{"compound": "Ti5PdBa4", "space_group": "P4/mmm", "method": "ML-DFT-r2SCAN", "rigidity modulus [GPa]": 13.2}